Machine-learning estimates, not calculations

When tetragonal YSi₂ (103) on top of cubic Ir (110) is calculated with ML-r²SCAN+rVV10, the work of separation is 4.58 J m⁻².
We ran ML-r²SCAN+rVV10 on S-terminated 211 MAX-structured Ti₂SC (0001) with a Cd (0001) overlayer (remark: this method has passed no lab check, and failed one on pairs that react) and found that its work of separation is 1.22 J m⁻².